Approximate values from a learned model for materials that may not exist.

ZnMnO3 (Pm-3m) by ML-r²SCAN+U and HSE06 -> birefringence δ 0.040
RbTl5Br6 (No. 12) by ML-r²SCAN + spin-orbit coupling -> energy separation of the spin-split conduction bands 0.0 meV